According to ML-DFT-r2SCAN, Zr2CoLi [P4/mmm] has a shear-wave speed cs of 2.8 km s⁻¹.
According to ML-DFT-r2SCAN, Pr2SiO4Te [P21/c] has a shear-wave speed cs of 2.7 km s⁻¹.
According to ML-DFT-r2SCAN, monoclinic dimethylarsinic acid (C2H7AsO2) has a shear-wave speed cs of 1.8 km s⁻¹.
At the ML-DFT-r2SCAN level, UTl2O4 [I4/mmm] shows a shear-wave speed cs of 1.6 km s⁻¹.
According to ML-DFT-r2SCAN, Pt7V [I4/mmm] has a shear-wave speed cs of 2.1 km s⁻¹.
According to ML-DFT-r2SCAN, BaSrGa3 [Cmcm] has a shear-wave speed cs of 2.2 km s⁻¹.
According to ML-DFT-r2SCAN, Al4AgSc [P6/mmm] has a shear-wave speed cs of 3.3 km s⁻¹.
According to ML-DFT-r2SCAN, In4Pd2Y5 [Pbam] has a shear-wave speed cs of 2.3 km s⁻¹.
According to ML-DFT-r2SCAN, Y6GeTe5 [C2/m] has a shear-wave speed cs of 2.4 km s⁻¹.
At the ML-DFT-r2SCAN level, RhNNi [P21/c] shows a shear-wave speed cs of 2.8 km s⁻¹.
At the ML-DFT-r2SCAN level, VRh2Si [I4/mmm] shows a shear-wave speed cs of 3.3 km s⁻¹.
According to ML-DFT-r2SCAN, Ti5Co4Au [P4/mmm] has a shear-wave speed cs of 3.0 km s⁻¹.
According to ML-DFT-r2SCAN, Sn2In2CaBa [P-3m1] has a shear-wave speed cs of 2.0 km s⁻¹.
At the ML-DFT-r2SCAN level, Zn2Pd2IrLa [P-3m1] shows a shear-wave speed cs of 2.0 km s⁻¹.
According to ML-DFT-r2SCAN, Co5Hf4 [C2/m] has a shear-wave speed cs of 1.8 km s⁻¹.
At the ML-DFT-r2SCAN level, Zn3Cu13Si3MoPt6 [C2/m] shows a shear-wave speed cs of 2.2 km s⁻¹.
At the ML-DFT-r2SCAN level, IrAuSr [P213] shows a shear-wave speed cs of 1.4 km s⁻¹.
According to ML-DFT-r2SCAN, Pd2CuK [P2/c] has a shear-wave speed cs of 1.9 km s⁻¹.
According to ML-r2SCAN+U+rVV10, In2Ni3F8 [C2/m] has a shear-wave speed cs of 1.5 km s⁻¹.
According to ML-r2SCAN+U, TiMn5O12 [C2/m] has a shear-wave speed cs of 3.5 km s⁻¹.
At the ML-r2SCAN+rVV10 level, C6Br2O2F4 [P21/c] shows a shear-wave speed cs of 1.5 km s⁻¹.
At the ML-DFT-r2SCAN level, SrTeS3 [C2] shows a shear-wave speed cs of 1.7 km s⁻¹.
According to ML-r2SCAN+rVV10, Ca18Ni3Sb6Te3Pd5 [Amm2] has a shear-wave speed cs of 2.4 km s⁻¹.
According to ML-r2SCAN+rVV10, Nd4SbTe3 [R-3m] has a shear-wave speed cs of 2.1 km s⁻¹.